Rough figures, taken from calculations and perturbed at random

Crystal  Space group  Case  Functional  Remark  Result
wurtzite GaN  -  Ca on Ga's site next to Fe on Ga's site  approximate HSE06  -  binding energy for Ca_Ga(+1) + Fe_Ga(0) → Ca_Ga–Fe_Ga(+1) 0.65 eV
2H-AlN  -  C_N-Mg_Al pair  approximate HSE06  -  binding energy with pair and constituents neutral 0.72 eV
baddeleyite-type HfO2  -  titanium at a hafnium site next to a vacant hafnium site  approximate HSE06  Ti_Hf–v_Hf(-4) may not be converged; Ti_Hf–v_Hf can rearrange into a lower defect; v_Hf(-4) may not be converged  Fermi-level-dependent binding energy at mid-gap 1.13 eV
β-Ga2O3  C2/m  nearest-neighbour pair of N occupying one O site and C on the O sublattice  approximate HSE06  the host may rearrange around C_O(+2)  energy released by the reaction C_O(+2) + N_O(-1) → C_O–N_O(+1) 2.74 eV